amorphous H45Al21Fe13Y21 at 1.889 g/cm³
functional: ML-r2SCAN+rVV10
remark: a learned potential made the glass
Young's modulus of elasticity: 80 GPa